Surrogate-model predictions

{"compound": "Ge", "space_group": "Fd-3m", "system": "Sn migration by the vacancy mechanism, diamond-cubic, on Ge's site, paired with a vacancy of Ge, charge +2", "method": "surrogate r2SCAN", "kinetic barrier to long-range diffusion [eV]": 1.37}